Crystal, Space group, Functional, Remark, Result
Cu8SnBi7Pt14S2, Imma, ML-DFT-r2SCAN, -, formation enthalpy -0.19 eV/atom
"ZnTe0.5S0.5–Zn0.625Cd0.3125Mg0.0625Se heterointerface, coherently strained to (110)-oriented Si0.03125Ge0.96875", -, ML-HSE06+SOC, this method failed a lab check, CBM of Zn0.625Cd0.3125Mg0.0625Se relative to ZnS0.5Te0.5 -0.60 eV
Fm-3m LiCl(100) on I-42d AgInSe2(110), -, ML-r²SCAN+rVV10 with HSE06 band edges, -, VBM of LiCl relative to AgInSe2 -2.44 eV
(10-11)-oriented Zr3CrCo8 surface, R3m, ML-DFT-r2SCAN, -, electron work function 3.62 eV
LiSr5GdMg5O12, P-1, ML-DFT-HSE06, -, estimated E_g 4.88 eV
AgNiSn, P63mc, ML-DFT-r2SCAN, -, ħω_p 5.69 eV
NiHfF6, R-3, ML-r²SCAN+U and HSE06, -, ε(0) 5.33
Cu3Au(111)/SrF2(110), -, ML-r²SCAN+rVV10, this method failed a lab check, work of separation 0.46 J m⁻²